Neural-network predictions for known or invented materials (not first-principles results):

When ReB2 on AlGaN2(000-1) is calculated with ML-r2SCAN with HSE06 band edges (remark: this method failed a lab check), the n-SBH is 1.6 eV.
When ZnF₂ (space group I4₁/acd) is calculated with ML-r2SCAN+U, the predicted band gap is 4.6 eV.
We ran ML-r2SCAN+rVV10 with HSE06 band edges on monolayer GaSe on TiS2 (remark: this method failed a lab check) and found that its n-SBH is 2.4 eV.
We ran ML-G0W0 with spin-orbit coupling on CdGa₂SiSb₄ (space group Pm) and found that its predicted band gap is 0.2 eV.